Estimates, from a fitted model

compound | ML-estimated band-gap energy [eV]
Ta1.8P0.2PtSe7, 0.67
KGaZn4Se6, 2.50
Zn4Te6Sb9Br3O28, 3.28
CsPbI1.1Cl1.9 (Pnma), 2.39
Ca0.12Sr1.88GdSbO6, 4.16
ZrS1.95Se0.05, 1.77
Zn0.96Ga0.01As0.04Se0.99, 2.42
Cs4Mg2ZnGe6Se17, 2.21
W0.9Mo0.1Se2, 1.60
AuSeCl, 1.84
Bi4Fe3GdO12 (R32), 2.23
Ti2MgSb2O10, 3.43
Pb0.98SeSn0.02, 0.18
GdTbO3 (C2/m), 5.21
Rb2GeTe3, 1.20
Cu2Ga2ZnSeS7, 1.86
V2K3PSe11, 1.32
CuHgOCl, 2.13
CdS0.6Te0.4, 1.65
Bi1.44Sb0.56YbO4Cl (P4/mmm), 2.23
AgV3O8, 1.81
GeOTe, 1.67
TiLuBa2O6, 3.51
BaLaO2Cl, 5.02
Al0.21Cd0.79Sb0.45Te0.55, 1.24
In3Te2V2O14, 3.39
Ge0.94Nb0.06S2, 2.72
Zn0.9Co0.1S, 3.06
V3LiSrSe9, 0.69
BiH12C5Te1.75Se0.25Cl3, 2.18
In0.69Sn0.31Te (Fm-3m), 0.42
Pb0.9Sr0.1Se, 0.43